Estimated by a model fitted to DFT

P-43m Cu3NbS4(110) on Pa-3 SrN2O6(110) / ML-predicted r²SCAN+rVV10 / interfacial work of separation 0.7 J/m²
film of Immm V<sub>3</sub>B<sub>4</sub>(001) on P-3m1 MgI<sub>2</sub>(0001) / ML-predicted r²SCAN+rVV10 (remark: this method failed a lab check: work of separation) / interfacial work of separation 0.55 J/m²
film of Pbcn Rh<sub>2</sub>S<sub>3</sub>(100) on P2<sub>1</sub>3 FeSi(100) / ML-predicted r²SCAN+rVV10 / interfacial work of separation 2.52 J/m²
Fm-3m Xe(110) on Pm-3m BaSnO3(110) / ML-predicted r²SCAN+rVV10 / interfacial work of separation 0.23 J/m²
film of I-42m Cu<sub>2</sub>CdGeSe<sub>4</sub>(001) on P4/nmm CaHCl(001) / ML-predicted r²SCAN+rVV10 / interfacial work of separation 0.21 J/m²
Fm-3m HoTe(100) on Fm-3m ScN(100) / ML-predicted r²SCAN+rVV10 (remark: this method failed a lab check: work of separation) / interfacial work of separation 0.96 J/m²
film of Fm-3m Cu(100) on Pm-3m HoHg(111) / ML-predicted r²SCAN+rVV10 / interfacial work of separation 2.63 J/m²
film of Pnnm In<sub>4</sub>Se<sub>3</sub>(010) on Pnma SrHfO<sub>3</sub>(010) / ML-predicted r²SCAN+rVV10 / interfacial work of separation 0.44 J/m²
film of R-3c Ti<sub>2</sub>O<sub>3</sub>(01-12) on Pm-3m PrHg(110) / ML-predicted r²SCAN+rVV10 / interfacial work of separation 1.53 J/m²
film of P4/mmm PdHg(101) on R-3m B<sub>13</sub>C<sub>2</sub>(01-15) / ML-predicted r²SCAN+rVV10 / interfacial work of separation 2.17 J/m²
film of P4<sub>2</sub>/mnm SnO<sub>2</sub>(110) on Pnma BaH<sub>2</sub>(001) / ML-predicted r²SCAN+rVV10 / interfacial work of separation 1.53 J/m²
film of P4/mmm MnPt(001) on Pbca PdS<sub>2</sub>(001) / ML-predicted r²SCAN+rVV10 (remark: this method failed a lab check: work of separation) / interfacial work of separation 2.16 J/m²
film of Pbam Y<sub>4</sub>C<sub>5</sub>(010) on P4/mmm FePd(001) / ML-predicted r²SCAN+rVV10 / interfacial work of separation 3.8 J/m²
film of Fm-3m CaTe(100) on Pnna GeAsSe(001) / ML-predicted r²SCAN+rVV10 / interfacial work of separation 0.28 J/m²
film of Cmcm SnSe(010) on Pm-3m PbTiO<sub>3</sub>(100) / ML-predicted r²SCAN+rVV10 / interfacial work of separation 0.51 J/m²
film of P6<sub>3</sub>/mcm Hf<sub>5</sub>Al<sub>3</sub>N(10-10) on Fm-3m K<sub>2</sub>Te(110) / ML-predicted r²SCAN+rVV10 (remark: this method failed a lab check: work of separation) / interfacial work of separation 0.86 J/m²
film of P6<sub>3</sub>/mmc Ti(0001) on Fm-3m Na<sub>2</sub>S(111) / ML-predicted r²SCAN+rVV10 (remark: this method failed a lab check: work of separation) / interfacial work of separation 0.78 J/m²
Tl2PtCl6 (110) on top of OsSi (110) / ML-predicted r²SCAN+rVV10 / interfacial work of separation 0.9 J/m²
film of R-3m CuAlO<sub>2</sub>(01-12) on P2<sub>1</sub>/c TlAsS<sub>2</sub>(001) / ML-predicted r²SCAN+rVV10 / interfacial work of separation 0.53 J/m²
film of Pm-3m CoAl(110) on P6<sub>3</sub>mc CdSe(11-20) / ML-predicted r²SCAN+rVV10 (remark: this method failed a lab check: work of separation) / interfacial work of separation 1.32 J/m²
Fm-3m Rh(110) on Fm-3m Mg2Sn(110) / ML-predicted r²SCAN+rVV10 (remark: this method failed a lab check: work of separation) / interfacial work of separation 3.71 J/m²
Pm-3m ZrRu(100) on Fm-3m RbBr(100) / ML-predicted r²SCAN+rVV10 (remark: this method failed a lab check: work of separation) / interfacial work of separation 0.7 J/m²
film of Fm-3m Au(111) on I-42d AgInSe<sub>2</sub>(110) / ML-predicted r²SCAN+rVV10 (remark: this method failed a lab check: work of separation) / interfacial work of separation 0.92 J/m²
film of Fm-3m Cu(100) on I-42d SiO<sub>2</sub>(001) / ML-predicted r²SCAN+rVV10 (remark: this method failed a lab check: work of separation) / interfacial work of separation 1.62 J/m²